ML-r²SCAN gives amorphous Si75B25 oxynitride with 18% N (remark: a learned potential made the glass) a DC dielectric constant of 4.2. ML-r²SCAN gives amorphous Sn23Zn38S39 (remark: a learned potential made the glass) a DC dielectric constant of 20. ML-r²SCAN gives amorphous Ge74Bi14As12 oxide (remark: a learned potential made the glass) a DC dielectric constant of 8. ML-r²SCAN predicts that a-Ge₅Si₁₇Te₇₈ (remark: a learned potential made the glass) has a DC dielectric constant of 19. ML-r²SCAN gives amorphous Pb40Si38Zn22 oxide (remark: a learned potential made the glass) a DC dielectric constant of 13. ML-r²SCAN predicts that a-Ge₃₀As₈Sb₁₄Te₄₈ (remark: a learned potential made the glass) has a DC dielectric constant of 34. ML-r²SCAN predicts that amorphous Si74Cr21N5 at 2.650 g/cm³ (remark: a learned potential made the glass) has a DC dielectric constant of 20. ML-r²SCAN predicts that a-Si₆₄B₇C₂₉ (mass density 2.448 g cm⁻³) (remark: a learned potential made the glass) has a DC dielectric constant of 17. ML-r²SCAN predicts that amorphous 92.5ZrO₂·7.5La₂O₃ (remark: a learned potential made the glass) has a DC dielectric constant of 24. ML-r²SCAN predicts that amorphous 75.7SiO₂·10.7Al₂O₃·7.7B₂O₃·5.9TiO₂ (remark: a learned potential made the glass) has a DC dielectric constant of 4.5. ML-r²SCAN predicts that a-Ge₈As₆₇S₂₅ (remark: a learned potential made the glass) has a DC dielectric constant of 12. ML-r²SCAN gives amorphous 80.2Ga₂O₃·19.8SiO₂ (remark: a learned potential made the glass) a DC dielectric constant of 10. ML-r²SCAN predicts that a-Al₀.₄₅B₀.₃₉Si₀.₁₆O₀.₉₆₂N₀.₄₁₂ (remark: a learned potential made the glass) has a DC dielectric constant of 6.7. ML-r²SCAN predicts that a-Si₀.₇₅Y₀.₂₅O₀.₄₄₈N₀.₉₅₁ (remark: a learned potential made the glass) has a DC dielectric constant of 11. ML-r²SCAN predicts that amorphous 70.8In₂O₃·17.9Ga₂O₃·11.3ZrO₂ (remark: a learned potential made the glass) has a DC dielectric constant of 16. ML-r²SCAN gives amorphous Si65Co26Nb9 oxynitride with 75% N (remark: a learned potential made the glass) a DC dielectric constant of 11. ML-r²SCAN gives amorphous Ta50Zr18Ge16As16 oxide (remark: a learned potential made the glass) a DC dielectric constant of 15. ML-r²SCAN predicts that a-Ge₄₉Si₂₃S₂₈ (remark: a learned potential made the glass) has a DC dielectric constant of 16. ML-r²SCAN gives amorphous Ge49S41Se10 (remark: a learned potential made the glass) a DC dielectric constant of 18. ML-r²SCAN predicts that amorphous 37K₂O·34Nb₂O₅·29P₂O₅ (remark: a learned potential made the glass) has a DC dielectric constant of 10. ML-r²SCAN gives amorphous 78.8GeO₂·21.2Ga₂O₃ (remark: a learned potential made the glass) a DC dielectric constant of 8. ML-r²SCAN gives amorphous Sr67Si21Bi12 oxynitride with 43% N (remark: a learned potential made the glass) a DC dielectric constant of 15. ML-r²SCAN predicts that a-Si₀.₆₃W₀.₂Ba₀.₁₇O₁.₅₂₇N₀.₃₃₅ (remark: a learned potential made the glass) has a DC dielectric constant of 8. ML-r²SCAN predicts that amorphous 35.8La₂O₃·30.8Ta₂O₅·33.3TiO₂ (remark: a learned potential made the glass) has a DC dielectric constant of 22.